According to ML-vdW-DF-cx, GdAlB (space group Cmcm, no. 63) has a formation energy per atom of -0.45 eV per atom.

At the ML-r²SCAN level, RbTi4Ru4Os6Al4As2 (space group I4/mmm, no. 139) shows a formation energy per atom of -0.67 eV per atom.

At the ML-r²SCAN+rVV10 level, Cs8Pb7HgI24 (space group P-1, no. 2) shows a formation energy per atom of -1.13 eV per atom.

At the ML-HSE level, Cu2SiSe3 (space group C2, no. 5) shows a formation energy per atom of -0.41 eV per atom.

According to ML-r²SCAN, Mn4Hf2GaSi (space group P-4m2, no. 115) has a formation energy per atom of -0.30 eV per atom.

According to ML-r²SCAN, YPdSAl (space group P4/mmm, no. 123) has a formation energy per atom of -1.24 eV per atom.

According to ML-r²SCANh, Nd2Ti3O9 (space group Cm) has a formation energy per atom of -3.57 eV per atom.

According to ML-r²SCAN+rVV10, RbBaUS4 (space group I4mm) has a formation energy per atom of -1.86 eV per atom.

At the ML-r²SCAN level, Tl3LaO3 (space group P213, no. 198) shows a formation energy per atom of -1.70 eV per atom.

According to ML-r²SCAN+U, CaW2O6 (space group P1, no. 1) has a formation energy per atom of -2.47 eV per atom.

At the ML-r²SCAN level, Pa2Sc6C7 (space group C2/m, no. 12) shows a formation energy per atom of -0.59 eV per atom.

According to ML-r²SCAN+rVV10, nitrogen pentoxide (space group P63/mmc, no. 194) has a formation energy per atom of -0.16 eV per atom.